Hf6PtAs2 [P-62m]
functional: ML-r2SCAN
density: 13.6 g/cm³